Estimated by a model fitted to DFT

| Crystal | Symmetry | System | Functional | Remark | Result |
|---|---|---|---|---|---|
| hafnon, HfSiO4 | - | Al on the Hf sublattice as a nearest neighbour of the Sr_Si substitutional defect | ML-estimated HSE06 | shallow levels aren't counted | CBM-referenced depth of ε(+2/+1) 6.74 eV |
| monoclinic HfO2 | P21/c | Re substituting for Hf beside substitutional In on the Hf sublattice | ML-estimated HSE06 | shallow levels aren't counted | CBM-referenced depth of ε(0/-1) 1.74 eV |
| c-Si | - | substitutional antimony complexed with vanadium at an interstitial site | ML-predicted HSE06 | shallow levels aren't counted | transition level below conduction band (+1/0) 0.19 eV |
| wurtzite ZnO | P63mc | nearest-neighbor pair of a Ni interstitial and La replacing a Zn atom | estimated HSE06 | shallow levels aren't counted | CBM-referenced depth of ε(+3/+2) 2.12 eV |